Estimated by a model fitted to DFT

Task: estimate the ML-HSE06 result for one Cu atom in an interstitial position next to a single O atom replacing C in C (space group Fd-3m).
Answer: pair binding energy (O_C(-1) + Cu_i(0) → O_C–Cu_i(-1)) 4.29 eV

Task: estimate the estimated HSE06 result for tungsten replacing a germanium atom beside sulfur replacing an oxygen atom in rutile GeO2.
Answer: binding energy (positive if they attract) (between neutral defects) 0.31 eV

Q: What does ML-HSE06 give for substitutional scandium on the boron sublattice paired with a fluorine atom at an interstitial site in cubic BAs (space group F-43m)?
A: The binding energy with the Fermi level at the conduction band's bottom is 0.65 eV.

Q: What does ML-HSE06 give for a complex of substitutional Y on the Ga sublattice and a vacant As site in zinc-blende GaAs (space group F-43m)?
A: The binding energy for Y_Ga(0) + v_As(+1) → Y_Ga–v_As(+1) is 0.79 eV.